MgSiP2 (I-42d)
functional: ML-HSE06
remark: without LO-TO splitting
top zone-centre optical mode: 491 cm-1